Sc2CoPt3Si4 (No. 115); ML-DFT-r2SCAN; ΔE_f: -1.0 eV/atom
Na4Cu2Se5S10 (No. 148); ML-G0W0 with spin-orbit coupling; estimated band gap E_g: 2.1 eV
Ta (No. 229), isolated Ga impurity; ML-DFT-r2SCAN; heat of solution with respect to the pure elemental solute: -0.4 eV
(0 0 1) Ti5Se surface (No. 63); ML-DFT-r2SCAN; surface energy σ: 1.5 J m⁻²
KDyO2 (No. 166), tellurium incorporated on the oxygen sublattice (TeO), in the growth that favours it most; ML-r2SCAN+rVV10 with HSE06 band edges (remark: further charges may be stable); defect formation energy E^f for a mid-gap Fermi level: 3.9 eV
CuPt2O6 (No. 58); ML-DFT (LDA); K_0: 213 GPa
Rb3As6N11 (No. 195); ML-DFT-PBEsol; rigidity modulus: 29 GPa
film of Pt3Sn(111) on Sr-terminated orthorhombic perovskite-structured SrZrO3(101); ML-r2SCAN+rVV10 with HSE06 band edges; Φ_Bn: 2.3 eV
LiInTi2O6 (No. 26); ML-DFT-r2SCAN; estimated band gap E_g: 3.4 eV
junction between Si0.0625Ge0.9375 and Si0.71875Ge0.28125, pseudomorphic on Si(001); ML-HSE06 with spin–orbit coupling (remark: this method failed a lab check); valence-band offset (first layer minus the second layer): 0.7 eV
(1 1 0) YCdInS4 surface (No. 74); ML-DFT-r2SCAN; ionization potential: 6.0 eV
RuN (No. 187); ML-DFT-r2SCAN; orientation-averaged linear expansion coefficient α(300 K): 6 ppm/°C
Ba2ZnO3(001) [C2/c]/BaTiO3(100) [Amm2] stack; ML-r2SCAN+rVV10 with HSE06 band edges; valence-band offset (film minus the substrate): -0.1 eV
Ti7TeO16 (No. 8); ML-DFT-r2SCAN; electron effective mass m*: 4 m_0
TaNb3B2S3 (No. 109); ML-HSE06 with spin-orbit coupling; estimated band gap E_g: 0.0 eV
RbLiDy2O4 (No. 186); ML-DFT-HSE06 (remark: 4f levels left out); estimated band gap E_g: 5.4 eV
CdAs2 (No. 14), migration of the cadmium interstitial, path: the easiest; ML-HSE06 on a learned potential's paths; migration energy ΔE_m: 0.4 eV
WSeS (P-3m1), Nb on W's site, in the growth that favours it most; ML-r2SCAN+rVV10 with HSE06 band edges (remark: further charges may be stable); defect formation energy E^f for a mid-gap Fermi level: -0.4 eV
ScPtSb (No. 216), tellurium incorporated on the antimony sublattice (TeSb), in the growth that favours it most; ML-r2SCAN with HSE06 band edges (remark: further charges may be stable); defect formation energy E^f for a mid-gap Fermi level: 0.8 eV
Y3Zn2In2Sn2 (No. 12); ML-DFT-r2SCAN; plasma frequency: 3.1 eV
(0 0 1) ZrAg surface (No. 123); ML-DFT-r2SCAN; surface energy σ: 1.5 J m⁻²
AgCrGeS3 (No. 63); ML-DFT-r2SCAN; electron effective mass m*: 1.4 m_0
(0001) HgMg3O4 surface (No. 194); ML-r2SCAN+U; ionization potential: 5.3 eV
(1 0 0) FrCs2K14Na8Tl7F48 surface (No. 2); ML-DFT-r2SCAN; surface energy σ: 0.3 J m⁻²